Estimated by a model fitted to DFT

4H-SiC, nearest-neighbor pair of Sn at a C site and substitutional Al on the Si sublattice / ML-HSE06 / pair binding energy (Al_Si(0) + Sn_C(+2) → Al_Si–Sn_C(+2)) 1.4 eV
HfO2 (P21/c), vacancy-assisted As on O sites (with V_O) carrying total charge -1, monoclinic / ML-estimated r2SCAN / kinetic barrier to long-range diffusion 3.3 eV